Neural-network predictions for known or invented materials (not calculations).

Crystal & Symmetry & Method & E_f [eV per atom] \\
\hline
Sr₃In₄Al₂ & C2/m & ML-DFT-r2SCAN & -0.47 \\